Machine-learning estimates, not calculations

monoclinic HfO$_2$ [P2$_1$/c], Se$_{O}$-Ca$_{Hf}$ pair
functional: ML-predicted HSE06
remark: shallow levels aren't counted
transition level above valence band (0/-2): 2.5 eV

θ-Al$_2$O$_3$ [C2/m], Ru$_{i}$ migration, doubly positive
functional: ML-r2SCAN
migration barrier: 1.38 eV

diamond cubic Si [Fd-3m], interstitial Be next to interstitial Cl
functional: ML-estimated HSE06
binding energy (positive if they attract) (Fermi level at mid-gap): 1.2 eV